Zn2Sr3As2Se2(01-18) (R-3m, No. 166) was studied in ML-r2SCAN+rVV10, where its surface energy γ equals 0.63 J m⁻².
Within ML-r2SCAN+rVV10 with HSE06 band edges, PdSe2 monolayer supported on Cu(110) (remark: this method failed a lab check) is found to have a φBn of 0.87 eV.
Within ML-r2SCAN+rVV10, amorphous Lu45Hf35Y20 oxynitride with 44% N (remark: a learned potential made the glass) is found to have a formation energy relative to the pure elements of -2.81 eV per atom.
A dilute Se dopant in elemental chromium (Im-3m, No. 229) was studied in ML-r²SCAN, where its dissolution energy from the elemental solute equals 1.61 eV.
silver indium oxide (R-3m, No. 166) was studied in ML-r²SCAN, where its static dielectric constant κ equals 8.6.
Ca and C on each other's sites in CaFe2C2 (P21/c) (charge: 0) was studied in ML-r²SCAN, where its formation energy of a close antisite pair equals 5.77 eV.
A Se-on-As antisite in CsAsSe2 (Pbca, No. 61) was studied in ML-HSE (remark: further charges may be stable), where its (+/0) defect level above the top of the valence band equals 0.57 eV.
Within ML-r2SCAN with HSE06 band edges, a TiGa3/4H-SiC(0001) Schottky junction (remark: this method failed a lab check) is found to have a φBn of 1.24 eV.